About these data: all values are estimated by a machine-learned model of the named method and are neither calculated nor measured. Some random noise has been added.

The entry for Cd (0001) on Al-terminated aluminium diboride-structured AlB<sub>2</sub> (0001) with a sheet density of 1.1e15 H atoms per cm² between them (remark: not checked against measurements) records the estimated r²SCAN relaxed separation work as 0.2 J m⁻².
In the estimated r²SCAN description of a film of Ni (111) on monoclinic tungsten trioxide-structured WO<sub>3</sub> (010) with 4.5 atoms of F per square nanometre at the interface (remark: not checked against measurements), the work of separation after relaxation is 0.83 J m⁻².
For the film-substrate work of separation (including relaxation, with the impurity remaining on the surface where it is more stable) for the Fe (110)/MnP-structured NiGe (210) interface after the addition of O at a coverage of 0.80 ML (remark: this method has passed no lab check, and failed one on pairs that react), the estimated r²SCAN+rVV10 value is 1.4 J m⁻².
Estimated film-substrate work of separation (including relaxation, with the impurity remaining on the surface where it is more stable) for Co (0001) deposited over 13.3 atoms/nm² of H on rock salt-structured TiC (110) (remark: this method has passed no lab check, and failed one on pairs that react) (estimated r²SCAN+rVV10): about 2.6 J m⁻².
The predicted relaxed interfacial work of separation for the Sn (100)/rutile-structured SnO<sub>2</sub> (101) boundary decorated with 6.4 atoms/nm² of C (remark: not checked against measurements), using estimated r²SCAN, is 0.1 J m⁻².
The table lists the estimated r²SCAN+rVV10 interfacial work of separation (both surfaces relaxed, impurity retained by the one that binds it more strongly) for an interface holding a sheet density of 5.7e14 H atoms per cm² between Co (0001) and X1 oxyorthosilicate-structured La<sub>2</sub>SiO<sub>5</sub> (100) (remark: this method failed a lab check: a work of adhesion's change between two substrates) as 0.74 J m⁻².
With exchange and correlation described by estimated r²SCAN+rVV10, the relaxed separation work (lower of the values for leaving the impurity on the film or on the substrate) for the In (101)/caesium chloride-structured RuSi (110) stack with 3.7 atoms/nm² of N between the layers (remark: this method has passed no lab check, and failed one on pairs that react) is about 1.67 J m⁻².
As for Au (111) on rhombohedral trifluoride-structured AlF<sub>3</sub> (01-12) with S impurities at 4.9e14 cm⁻² where the two meet (remark: not checked against measurements), the relaxed work of separation with estimated r²SCAN comes out at 0.2 J m⁻².
If you need the work of separation after relaxation for Pd (001) on TaN-terminated TaN (10-11) (tungsten carbide type) with 1.3e15 atoms/cm² of O where the two meet (remark: this method has passed no lab check, and failed one on pairs that react), estimated r²SCAN+rVV10 gives 0.8 J m⁻².
As for the Mo (110)/TaN-terminated ε-Fe2N-structured Ta<sub>2</sub>N (11-21) boundary decorated with N at a coverage of 1/3 ML (remark: not checked against measurements), the work of adhesion (energy per area to part the interface into relaxed surfaces, leaving the impurity where the energy is lower) with estimated r²SCAN comes out at 4.02 J m⁻².
With the estimated r²SCAN functional, the relaxed work of separation (impurity left on the energetically preferred surface) for an overlayer of Sn (100) on rock salt-structured VN (001) with 6.6e14 C atoms per square centimetre at the buried interface (remark: not checked against measurements) works out to 0.6 J m⁻².
